Estimates, from a fitted model

ML-estimated compressional wave velocity [km s⁻¹]:
Ag$_{2}$Se$_{0.9}$S$_{0.1}$, 3.03
Ba0.03Ca0.97, 4.15
Sr2NdNbO6 (space group C2/m), 6.1
BaAlV$_{3}$Rh, 4.71
V$_{2}$AlN, 8.1
Ru$_{3}$Se, 5.2
TiHfCTb (space group Fm-3m), 4.66
BaCuSb, 3.91